Estimates for ideal, clean interfaces

Pnma TiB(101) on P6/mmm TiB2(0001) was studied in ML-predicted r²SCAN+rVV10, where its work of separation equals 6.58 J/m². Within ML-predicted r²SCAN+rVV10, Pnnm In4Te3(010) on Cmce P(010) is found to have a work of separation of 0.21 J/m². Within ML-predicted r²SCAN+rVV10, Au(001) on Ta-ended Ta2N(0001) (ε-Fe2N structure) (remark: this method has passed no lab check, and failed one on pairs that react) is found to have a work of separation of 4.51 J/m². Within ML-predicted r²SCAN+rVV10, a film of orthorhombic YGe (001) on B27-TiB (001) is found to have a work of separation of 2.59 J/m².